At the ML-r²SCAN+rVV10 level, Y5PdS8 [I-4] shows a hole eff. mass (c direction) of 5.6 m0.
According to ML-r2SCAN, Sr6YGa(BO3)6 [R-3] has a hole eff. mass (c direction) of 11.6 m0.